Formula & Theory & Remark & Result \\
\hline
amorphous Al-P-Si-O (cation ratio Al:P:Si = 78:11:11) & ML-r²SCAN+rVV10 & a learned potential made the glass & ΔE$_{form}$ -3.1 eV/atom \\
amorphous Si82Ta12Y6 oxide & ML-r2SCAN & a learned potential made the glass & energy of formation per atom -3.0 eV/atom \\